Estimates from a network trained on simulations for possibly hypothetical materials:

(102)-oriented tetragonal Ti2NbSi surface [P4/mmm, #123] by ML-r²SCAN => E_vac − E_F 4.35 eV
non-crystalline ZrAs (atomic ratio Zr:As = 72:28) by ML-r²SCAN (remark: a learned potential made the glass) => static relative permittivity ε_r 18.7